Machine-learning estimates, not calculations

ML-estimated HSE06 gives the nearest-neighbour pair of a single Ba atom replacing Zn and Hf substituting for Zn in zinc-blende ZnSe an energy lowering upon pairing, Ba_Zn(0) + Hf_Zn(+1) → Ba_Zn–Hf_Zn(+1) of 0.1 eV.
estimated HSE06 gives the 1NN complex of an extra Be atom between lattice sites with a single Si atom replacing C in diamond (C) (remark: shallow levels aren't counted) a +1/0 level relative to the VBM of 3.26 eV.
surrogate HSE06 gives a single C atom replacing Cd paired with one P atom in place of a host Cd atom at nearest-neighbour distance in zinc-blende CdTe (remark: shallow levels aren't counted) a transition level above valence band (+1/-1) of 1.29 eV.
ML-estimated HSE06 gives O on P's site next to interstitial Na in zinc-blende GaP a binding energy for all-neutral constituents of 1.81 eV.
surrogate HSE06 predicts that a complex of carbon on the nitrogen site and substitutional selenium on the nitrogen sublattice in 2H-AlN (remark: shallow levels aren't counted) has a +3/+2 thermodynamic level (from VBM) of 0.09 eV.
ML-estimated HSE06 predicts that As substituting for O adjacent to an interstitial F atom in ceria (CeO2) in Fm-3m (remark: shallow levels aren't counted) has a transition level above valence band (+6/+4) of 0.98 eV.
ML-estimated HSE06 predicts that a complex of substitutional hafnium on the boron sublattice and an iron interstitial in cubic BAs in F-43m has a binding energy (positive if they attract) (Hf_B(+1) + Fe_i(0) → Hf_B–Fe_i(+1)) of 0.34 eV.
ML-r2SCAN predicts that hafnium migration by the vacancy mechanism in ZnS in F-43m (zinc-blende, on Zn's site, paired with a vacancy of Zn, charge 0) has an activation energy for migration of 1.68 eV.
ML-predicted HSE06 gives Nb on Hf's site next to a vacancy of Hf in ferroelectric orthorhombic HfO2 a binding energy of the complex formed via Nb_Hf(0) + v_Hf(-4) → Nb_Hf–v_Hf(-4) of 0.33 eV.
surrogate HSE06 predicts that a fluorine atom occupying an oxygen site next to antimony at a zirconium site in monoclinic ZrO2 in P21/c has a fixed-charge binding energy for F_O(0) + Sb_Zr(-1) + 2 e⁻ → F_O–Sb_Zr(-3) of 0.33 eV.
surrogate HSE06 gives the V_Ge-Mn_i pair in Ge-I a binding energy with pair and constituents neutral of 2.86 eV.
ML-predicted HSE06 gives Si on the Al sublattice adjacent to P substituting for O in α-Al2O3 (remark: shallow levels aren't counted) a transition level above valence band (+6/+4) of 0.47 eV.
ML-HSE06 gives Si at an In site beside substitutional Hf on the In sublattice in InGaZnO4 in P2/m (an ordered alloy) a binding energy (positive if they attract) (Hf_In(+1) + Si_In(+1) → Hf_In–Si_In(+2)) of -0.04 eV.
estimated r2SCAN gives the B_Y-V_Y pair in the -3 charge state in Y2O3 in Ia-3 (bixbyite) a migration enthalpy of 2.16 eV.
surrogate r2SCAN predicts that La(Nb) diffusing via V(Nb) in Nb (bcc) has a rate-limiting migration barrier of 1.32 eV.
ML-estimated HSE06 predicts that Be on Mo's site next to Nb on Mo's site in 2H-MoS2 in P63/mmc has a binding energy (positive if they attract) (Be_Mo(-2) + Nb_Mo(-1) → Be_Mo–Nb_Mo(-3)) of -0.87 eV.
surrogate HSE06 gives Ge_Sn with a neighbouring V_Sn, q = -4 in rutile SnO2 a migration enthalpy of 2.32 eV.
ML-predicted HSE06 gives the As_O-Ca_Ga complex in β-Ga2O3 (remark: shallow levels aren't counted) a transition level above valence band (+4/+2) of 1.51 eV.
estimated HSE06 predicts that the nearest-neighbour configuration of Ge at a site normally held by Hf and Y on the Hf sublattice in Hf0.5Zr0.5O2 in hafnia's polar orthorhombic form, with Hf and Zr in alternate (001) planes (remark: shallow levels aren't counted) has a ε(0/-1) − E_V of 0.85 eV.
ML-predicted HSE06 predicts that a nearest-neighbor pair of a F atom at an interstitial site and a Mg atom occupying a Si site in 4H-SiC has a binding energy (positive if they attract) (Mg_Si(-2) + F_i(-1) → Mg_Si–F_i(-3)) of -0.52 eV.
ML-predicted HSE06 predicts that N at a site normally held by F paired with an extra F atom between lattice sites at nearest-neighbour distance in CaF2 in Fm-3m has a complex binding energy for total charge +2 of 3.6 eV.
ML-predicted HSE06 predicts that molybdenum at a gallium site beside barium on the gallium site in zinc-blende GaAs in F-43m (remark: shallow levels aren't counted) has a transition level above valence band (+2/+1) of 0.02 eV.
ML-estimated HSE06 gives a nearest-neighbor pair of an extra, interstitial hydrogen atom and selenium substituting for nitrogen in hexagonal BN a complex binding energy with E_F at mid-gap of 1.53 eV.
ML-HSE06 predicts that a complex of a silver atom occupying a gallium site and barium on the gallium site in zinc-blende GaSb has a pair binding energy at total charge -3 of -0.36 eV.